ML estimates for possibly hypothetical materials (not calculations).

[ML-HSE06] LaCuTeS in P21/c, H on Te's site (remark: further charges may be stable): (+/0) charge transition level above the VBM = 0.39 eV